Rough figures, taken from calculations and perturbed at random

m-HfO$_2$, complex of a Lu-for-Hf substitution and a Ca-for-Hf substitution (Lu$_\text{Hf}$–Ca$_\text{Hf}$); approximate HSE06 (remark: the host may rearrange around Ca_Hf–Lu_Hf(-1)); (3−/−) charge transition level above the VBM: 1.43 eV
wurtzite AlN, complex of an Y-for-Al substitution and a Ca-for-Al substitution (Y$_\text{Al}$–Ca$_\text{Al}$); approximate HSE06; (0/+) charge transition level above the VBM: 0.62 eV
ordered Hf$_{0.5}$Zr$_{0.5}$O$_2$ [No. 7], complex of an Y-for-Zr substitution and a Sc-for-Hf substitution (Y$_\text{Zr}$–Sc$_\text{Hf}$), an ordered alloy; approximate HSE06 (remark: the host may rearrange around Sc_Hf–Y_Zr(+1)); (0/+) charge transition level above the VBM: 0.52 eV
hexagonal BN, complex of an O-for-N substitution and a Mg-for-B substitution (O$_\text{N}$–Mg$_\text{B}$); approximate HSE06; acceptor ionization energy (−/0): 5.54 eV
α-Al$_2$O$_3$ [No. 167], complex of a Ti-for-Al substitution and a F-for-O substitution (Ti$_\text{Al}$–F$_\text{O}$); approximate HSE06; (+/2+) charge transition level above the VBM: 3.93 eV
zircon-type ZrSiO$_4$, complex of a F-for-O substitution and an Al-for-Si substitution (F$_\text{O}$–Al$_\text{Si}$); approximate HSE06; acceptor ionization energy (−/0): 6.41 eV